Machine-learning estimates, not calculations

compound; system; functional; remark; result
InP (indium monophosphide); niobium-for-indium substitution next to a phosphorus-on-indium antisite defect; surrogate hybrid DFT (HSE06); shallow levels aren't counted; charge-state transition level (+2/+1) referenced to the VBM 0.94 eV
m-zirconium(IV) oxide; lanthanum-for-zirconium substitution next to carbon in an interstitial position; ML-predicted hybrid DFT (HSE06); -; pairing energy (La(Zr)^{-1} + C(i)^{-1} ⇌ (La(Zr)-C(i))^{-2}, > 0 is attractive) 0.19 eV